Surrogate-model predictions

With ML-estimated HSE06, we obtain for the Be–W complex ($\mathrm{Be_{Mo}}$–$\mathrm{W_{Mo}}$) in 2H-molybdenum(IV) sulfide (P6$_3$/mmc) (remark: shallow levels aren't counted) a (2−/3−) defect level above the top of the valence band of 1.09 eV.
With ML-estimated HSE06, we obtain for the C–Be complex ($\mathrm{C_{Si}}$–$\mathrm{Be_{i}}$) in silicon (remark: shallow levels aren't counted) a (+/0) defect level below the bottom of the conduction band of 0.83 eV.